# Estimates from a network trained on simulations for possibly hypothetical materials

ML-r²SCAN run on NdSbTe4 (P21/c) finished: isotopically pure average lattice thermal conductivity at room temperature (r2SCAN, BTE) = 0.75 W/(m K)
ML-r2SCAN+D3 run on amorphous Si15Sb8Te77 (remark: a learned potential made the glass) finished: energy of formation per atom = 0.06 eV/atom
ML-r²SCAN run on Lu2Mo3Si4 (lutetium molybdenum silicide) (Pnma, no. 62) finished: modulus of rigidity = 110 GPa
ML-r2SCAN, from the Fermi surface run on ZnCu2 (I4/mmm) finished: mean plasma energy ħω_p = 9.43 eV